# Approximate values from a learned model for possibly hypothetical materials (not calculations)

Calculations on Fddd RuAl2(001) on Fd-3m Si(100) with ML-r²SCAN+rVV10 with HSE06 band edges yield a CBO (RuAl₂ relative to Si) of 0.09 eV.